Output of a DFT surrogate for real and hypothetical materials (not first-principles results)

We ran ML-r²SCAN+rVV10 with HSE06 band edges on cubic TiRu (100) on a zinc-blende AlSb (100) substrate (remark: this method failed a lab check) and found that its barrier height Φ_Bn is 1.09 eV.

We ran ML-r²SCAN+rVV10 with HSE06 band edges on P63/mcm Zr5Al3C(0001) on R3m MoS2(0001) (remark: this method failed a lab check) and found that its barrier height Φ_Bn is 0.56 eV.

When cubic HfRu (110) on a rock-salt NdN (100) substrate is calculated with ML-r²SCAN+rVV10 with HSE06 band edges (remark: this method failed a lab check; 4f levels left out), the barrier height Φ_Bn is -0.43 eV.

When fcc Pd (100) on a rhombohedral AgScO2 (01-12) substrate is calculated with ML-r²SCAN+rVV10 with HSE06 band edges (remark: this method failed a lab check), the barrier height Φ_Bn is 1.78 eV.